Estimated by a model fitted to DFT

When an aluminum atom occupying a silicon site next to an aluminum atom occupying a silicon site in 3C-SiC is calculated with estimated HSE06, the binding energy when E_F lies at the conduction band's bottom is -0.52 eV.